Estimates, from a fitted model

For each compound: ML-estimated band gap [electronvolts]; ML-estimated average atomic volume [Å^3]
triclinic Ba₂La₂O₅ (No. 2), 4.5, 19.07
La3CuSnSe7, 1.8, 26.1
CsLaGeO₄, 5.4, 17.78
orthorhombic BaH₂C₂O₄ (No. 19), 5.0, 12.52
Na₀.₉Cs₀.₁Cl, 8.2, 24.2
Ag₂BeSiO₄, 3.1, 11.24
Ni₀.₉₆Mg₀.₀₄CuO₂, 1.9, 9.76
CeCd₂.₇Zn₀.₃P₃, 0.78, 22.9
CsY0.7Dy0.3CdTe3, 1.8, 36.9
CrAsSe₃, 0.78, 22.0
V₂NiS₆, 0.23, 16.78
Ag₂HgGeS₄, 1.8, 22.7
Zn0.95Hg0.05Sb, 0.57, 24.8
MgSiAs₀.₀₄P₁.₉₆, 2.2, 20.7
Zn₂SnS₄, 2.6, 22.3
ZnSc₂S₃.₆O₀.₄, 2.2, 19.56